| crystal | functional | electron injection barrier [eV] |
|---|---|---|
| Tl(0001) on Li3PO4(110) (lithiophosphate structure) | ML-r2SCAN+rVV10 with HSE06 band edges | 4.40 |
| tantalum (110)/silicon carbide (10−10) (4H type) stack | ML-r2SCAN+rVV10 with HSE06 band edges | 1.42 |
| indium (101)/M′-fergusonite-structured yttrium tantalate (010) stack | ML-r2SCAN+rVV10 with HSE06 band edges | 0.95 |
| aluminum (111)/silica (001) (α-cristobalite type) stack | ML-r2SCAN+rVV10 with HSE06 band edges | 2.81 |